# Predictions of a model fitted to DFT for real and hypothetical materials (not simulated directly)

TaRu(101) on a ZnAs(010) substrate
functional: ML-r²SCAN+rVV10 with HSE06 band edges
remark: this method failed a lab check
n-type Schottky barrier height: 0.7 eV

PdCu3(100) on a Sr2In2O5(100) substrate
functional: ML-r²SCAN+rVV10 with HSE06 band edges
remark: this method failed a lab check
n-type Schottky barrier height: 1.3 eV

Fm-3m Cu(111) on F-43m AlAs(111)A
functional: ML-r²SCAN+rVV10 with HSE06 band edges
remark: this method failed a lab check
n-type Schottky barrier height: 1.0 eV

Zr2Ni(211) on a KPrS2(10-14) substrate, lattice match 2
functional: ML-r²SCAN+rVV10 with HSE06 band edges
remark: this method failed a lab check; 4f levels left out
n-type Schottky barrier height: 0.4 eV

Mg(0001) on a BaNiO3(10-10) substrate
functional: ML-r²SCAN+rVV10 with HSE06 band edges
remark: this method failed a lab check
n-type Schottky barrier height: 0.5 eV

TiSi2(010) [Cmcm] on a PtF4(010) substrate
functional: ML-r²SCAN+rVV10 with HSE06 band edges
remark: this method failed a lab check
n-type Schottky barrier height: 1.3 eV

TiB2(10-12) on a La3TaO7(001) substrate
functional: ML-r²SCAN+rVV10 with HSE06 band edges
remark: this method failed a lab check
n-type Schottky barrier height: 1.3 eV

Pd7Se2(001) on a B6P(01-12) substrate
functional: ML-r²SCAN+rVV10 with HSE06 band edges
remark: this method failed a lab check
n-type Schottky barrier height: 1.6 eV

Pt(111) on a NdRhO3(011) substrate
functional: ML-r²SCAN+rVV10 with HSE06 band edges
remark: this method failed a lab check; 4f levels left out
n-type Schottky barrier height: 1.3 eV

Fm-3m Ag(100) on I-42d SiO2(101)
functional: ML-r²SCAN+rVV10 with HSE06 band edges
remark: this method failed a lab check
n-type Schottky barrier height: 3.4 eV

Cu(111) on an InGaP2(112) [zincblende (110)] substrate
functional: ML-r²SCAN+rVV10 with HSE06 band edges
remark: this method failed a lab check
n-type Schottky barrier height: 0.8 eV

Cu(111) on a BaO2(110) substrate
functional: ML-r²SCAN+rVV10 with HSE06 band edges
remark: this method failed a lab check
n-type Schottky barrier height: 1.6 eV

VH2(111) on a SrTiO3(100) substrate
functional: ML-r²SCAN+rVV10 with HSE06 band edges
remark: this method failed a lab check
n-type Schottky barrier height: 0.3 eV

ThN(100) on an In2Ge2O7(111) substrate
functional: ML-r²SCAN+rVV10 with HSE06 band edges
remark: this method failed a lab check
n-type Schottky barrier height: -0.1 eV

Pd7Se2(100) on an AlPO4(0001) substrate
functional: ML-r²SCAN+rVV10 with HSE06 band edges
remark: this method failed a lab check
n-type Schottky barrier height: 4.0 eV

AuZn(100) on a ScAl3C3(0001) substrate
functional: ML-r²SCAN+rVV10 with HSE06 band edges
remark: this method failed a lab check
n-type Schottky barrier height: 0.6 eV

SrMg(100) on a cubic GeTe(110) substrate
functional: ML-r²SCAN+rVV10 with HSE06 band edges
remark: this method failed a lab check
n-type Schottky barrier height: 0.2 eV

Co2FeAl(111) on a KO(111) substrate
functional: ML-r²SCAN+rVV10 with HSE06 band edges
remark: this method failed a lab check
n-type Schottky barrier height: 2.4 eV

PtSn(10-11) on an In4Se3(010) substrate
functional: ML-r²SCAN+rVV10 with HSE06 band edges
remark: this method failed a lab check
n-type Schottky barrier height: 0.2 eV

Fm-3m Ag(100) on P4/nmm LaOF(101)
functional: ML-r²SCAN+rVV10 with HSE06 band edges
remark: this method failed a lab check
n-type Schottky barrier height: 3.1 eV

P-3m1 Ni2In3(0001) on P-4m2 AlInP2(100) [zincblende (110)]
functional: ML-r²SCAN+rVV10 with HSE06 band edges
remark: this method failed a lab check
n-type Schottky barrier height: 1.1 eV

LaCd(111) on a 6H SiC(0001)B substrate
functional: ML-r²SCAN+rVV10 with HSE06 band edges
remark: this method failed a lab check
n-type Schottky barrier height: 1.2 eV

HfSi(110) on a NaMgF3(101) substrate
functional: ML-r²SCAN+rVV10 with HSE06 band edges
remark: this method failed a lab check
n-type Schottky barrier height: 2.6 eV

P63/mmc MnAs(10-10) on P-3m1 HfS2(0001)
functional: ML-r²SCAN+rVV10 with HSE06 band edges
remark: this method failed a lab check
n-type Schottky barrier height: 0.3 eV